orthorhombic Cs3Ce6MnVBr22 in Imm2, orthorhombic was studied in ML-r2SCAN+U, where its formation energy equals -2.06 eV per atom.

R-3m Bi2Se3(0001) on P63/mmc Ti2InN(0001) was studied in ML-r2SCAN+rVV10 (remark: this method failed a lab check), where its work of separation W_sep equals 2.96 J/m^2.

Within ML-r2SCAN meta-GGA, a NiCd/amorphous SiO2 gate stack (remark: a learned potential made the glass) is found to have a work of separation W_sep without relaxation of 0.14 J/m^2.

Within ML-r2SCAN+rVV10, cubic AuZn(110) on top of orthorhombic ZrSi(010) (remark: this method failed a lab check) is found to have a work of separation W_sep of 2.41 J/m^2.

Within ML-r2SCAN meta-GGA, tetragonal Ca4AsNS in I4mm, tetragonal is found to have an incompressibility of 59 GPa.

Within ML-HSE06 hybrid DFT, triclinic Cs2PdAs2S6 in P-1, triclinic is found to have a predicted band gap of 2.26 eV.

Within ML-r2SCAN meta-GGA, the (100) monoclinic Sr2Zn4Si5O16 surface in P2_1, monoclinic (from the bulk band edges) is found to have a valence band maximum below the vacuum level of 7.02 eV.

tetragonal KSrI2F in P4/nmm, tetragonal was studied in ML-r2SCAN meta-GGA, where its predicted band gap equals 4.30 eV.

the (0001) rhombohedral calcium ruthenium oxide CaRu2O8 surface in R-3, rhombohedral was studied in ML-r2SCAN meta-GGA, where its surface energy σ equals 0.14 J/m^2.

Within ML-r2SCAN meta-GGA, the YPb2/ZnO(0001) interface is found to have an interface energy per unit area of -2.80 J/m^2.

Within ML-r2SCAN meta-GGA, the (10-10) hexagonal Ca2Zn3Co9Si3W6 surface in P6_3/mmc, hexagonal is found to have an electron work function of 3.89 eV.

Within ML-r2SCAN+rVV10 with HSE06 band edges, an orthorhombic CaSO4(001)/orthorhombic inverse perovskite Sr3SiO(100) stack is found to have a valence band offset (film relative to the substrate) of -6.43 eV.

Gd substituting for La (Gd_La) in monoclinic La2Si2O7 in C2/m, monoclinic was studied in ML-HSE06 hybrid DFT (remark: further charges may be stable; 4f levels left out), where its ε(0/+) − E_v equals 0.61 eV.

Within ML-r2SCAN+D4, the (201) orthorhombic Ba2BiClO3F2 surface in P2_12_12_1, orthorhombic is found to have a surface energy σ of 0.52 J/m^2.

monoclinic barium vanadium chloride Ba2VCl6 in P2_1/c, monoclinic was studied in ML-r2SCAN meta-GGA, where its modulus of elasticity in shear equals 11.5 GPa.

a-SiO2/(Po,Sc)O_x/a-HfO2 (interlayer with Po:Sc = 50:50 and 3.6×10¹⁴ cations cm⁻²) was studied in ML-r2SCAN meta-GGA (remark: a learned potential made the glass; this method failed a lab check; the HfO2 is largely crystalline), where its threshold-voltage change (ΔV_TH) equals -0.685 V.